Learned estimates of DFT results for possibly hypothetical materials (not simulated directly):

crystal  symmetry  system  method  energy to exchange two nearby atoms [eV]
Y3MnAlS7 (yttrium manganese aluminum sulfide)  P6_3, no. 173  paired Al-on-Y and Y-on-Al antisites, charge: 0  ML-r²SCAN  2.49
intermetallic Ti2Pd3  P4/nmm, no. 129  paired Pd-on-Ti and Ti-on-Pd antisites, charge: 0  ML-r²SCAN  1.12
intermetallic PdZn3  Im-3, no. 204  paired Zn-on-Pd and Pd-on-Zn antisites, charge: 0  ML-r²SCAN  0.90
Ba2TbNbO6 (barium terbium niobium oxide)  Fm-3m, no. 225  paired Tb-on-Nb and Nb-on-Tb antisites, charge: 0  ML-r²SCAN  1.80
Sr5Si2N6  C2/m  Sr and Si on each other's sites, charge: 0  ML-r²SCAN  5.06
intermetallic BaPt4Ga6  P-6m2, no. 187  paired Pt-on-Ba and Ba-on-Pt antisites, charge: 0  ML-r²SCAN  4.27
ZrP2S7  Fddd, no. 70  paired P-on-S and S-on-P antisites, charge: 0  ML-r2SCAN+rVV10  3.55
RuAu2  P63/mmc  Au and Ru on each other's sites, charge: 0  ML-r²SCAN  0.72
NiS2 (nickel sulfide)  Pnnm, no. 58  paired Ni-on-S and S-on-Ni antisites, charge: 0  ML-r2SCAN+rVV10  4.63
TiMnAs  P-62m  Mn and Ti on each other's sites, charge: 0  ML-r2SCAN+rVV10  1.27
intermetallic La2AgZn4Ga3  P-4m2, no. 115  paired La-on-Zn and Zn-on-La antisites, charge: 0  ML-r²SCAN  2.80
TaV3SnSe8  I-4m2  Sn and V on each other's sites, charge: 0  ML-r²SCAN  1.43